# Machine-learning estimates for real and hypothetical materials

SrSn(AcO3)2 in Pnnm, #58, (120) surface plane / an ML model of the study of adsorption in HSE06 (starting from r²SCAN's structures) / adsorption energy E_ads of OH calculated with the HSE06 hybrid functional: 0.44 eV
Zn2Ti6C5 in R-3m, (21-31) surface / ML-r²SCAN / Ead of F using r²SCAN: -2.53 eV
CrPd3 in Pm-3m, (111) surface / ML-r²SCAN / E_ads of H2O (r2SCAN): -0.70 eV
CdIr2O6 in P321, #150, (10-10) surface plane / ML-RPBE / energy of adsorption of CO (GGA-RPBE): -1.58 eV
SrLa2O4 in Pnma, #62, (010) surface plane / an ML model of the study of adsorption in HSE06 (starting from r²SCAN's structures) / Ead of F using HSE06: -0.19 eV
NdFeGe2 in Cmcm, #63, (151) surface plane / ML-BEEF-vdW, on RPBE's structures / OOH adsorption energy (BEEF-vdW): 2.22 eV
Ti4AlN3 in P63/mmc, #194, (0001) surface plane / ML-RPBE / energy of adsorption of OH (GGA-RPBE): -2.38 eV
Hf7Mn4Ni28N38 in I4, #79, (110) surface plane / ML-RPBE / energy of adsorption of CO (GGA-RPBE): -1.23 eV